Output of a DFT surrogate (not simulated directly).

Within ML-r2SCAN meta-GGA, monoclinic Ga2In5Zr4 in P2/m, no. 10 is found to have a B_0 of 97 GPa. FeGeI4 in R-3m was studied in ML-r²SCAN+U, where its B_0 equals 13.5 GPa. tetragonal Np2O2IBr in P4mm, no. 99 was studied in ML-r²SCAN+rVV10, where its B_0 equals 44.9 GPa. Within ML-r2SCAN meta-GGA, tetragonal Hf4Ba6SiS4O12 in I4/mmm, no. 139 is found to have a B_0 of 113 GPa. rhombohedral PdSrCl6 in R-3m, no. 166 was studied in ML-r²SCAN+rVV10, where its B_0 equals 27.8 GPa. tetragonal CaAs2F8 in I422, no. 97 was studied in ML-r2SCAN meta-GGA, where its B_0 equals 31.5 GPa. Within ML-r²SCAN+rVV10, orthorhombic Tl3FrBr4 in Cmmm, no. 65 is found to have a B_0 of 18.3 GPa. Li6TiAl2 in R-3m was studied in ML-r2SCAN meta-GGA, where its B_0 equals 32.9 GPa.